Estimates for ideal, clean interfaces

Nb₃Ge(100) on 4H SiC(112̄0) | estimated r2SCAN+rVV10 (remark: this method failed a lab check: work of separation) | work of separation per unit area: 3.53 J/m2
Rb₂PtS₂(001) on Ba₄Sb₂O(001) | estimated r2SCAN+rVV10 | work of separation per unit area: 0.53 J/m2
Fm-3m CoSi2(111) on C2/c Y2GeO5(20-1) | estimated r2SCAN+rVV10 (remark: this method failed a lab check: work of separation) | work of separation per unit area: 1.24 J/m2
VSi-terminated V₃Si(001) covered by Ta(110) | estimated r2SCAN+rVV10 (remark: this method has passed no lab check, and failed one on pairs that react) | interface separation energy: 4.9 J/m2
NbGa₃(001) on Cu₂SnS₃(010) | estimated r2SCAN+rVV10 (remark: this method failed a lab check: work of separation) | work of separation per unit area: 1.53 J/m2
P63/mmc NiAs(10-10) on R-3m Y2C(10-14) | estimated r2SCAN+rVV10 | work of separation per unit area: 2.88 J/m2
HfB₂(112̄0) on CaGeN₂(001) | estimated r2SCAN+rVV10 (remark: this method failed a lab check: work of separation) | work of separation per unit area: 3.48 J/m2
Cu₃NbS₄(110) on CaTiO₃(001) | estimated r2SCAN+rVV10 | work of separation per unit area: 0.93 J/m2
AlB2-type YSi₂(112̄0) on YSF(0001) | estimated r2SCAN+rVV10 (remark: this method failed a lab check: work of separation) | work of separation per unit area: 0.9 J/m2
Ba₅Nb₄O₁₅(0001) on Ba₃V₂O₈(0001) | estimated r2SCAN+rVV10 | work of separation per unit area: 1.53 J/m2
I4/mmm TiAl3(101) on Pnma MoO3(100) | estimated r2SCAN+rVV10 (remark: this method failed a lab check: work of separation) | work of separation per unit area: 2.88 J/m2
P63/mmc Co(10-11) on P41212 SiO2(001) | estimated r2SCAN+rVV10 (remark: this method failed a lab check: work of separation) | work of separation per unit area: 2.02 J/m2
AlP(110) on ZnAl₂O₄(110) | estimated r2SCAN+rVV10 | work of separation per unit area: 1.83 J/m2
R-3 CaSnO3(0001) on P-6m2 GaSe(0001) | estimated r2SCAN+rVV10 | work of separation per unit area: 0.32 J/m2
LaInO₃(001) covered by Na(110) | estimated r2SCAN+rVV10 (remark: this method failed a lab check: a work of adhesion's change between two substrates) | interface separation energy: 1.16 J/m2
YB₂(101̄1) covered by CuPd(110) | estimated r2SCAN+rVV10 (remark: this method has passed no lab check, and failed one on pairs that react) | interface separation energy: 3.29 J/m2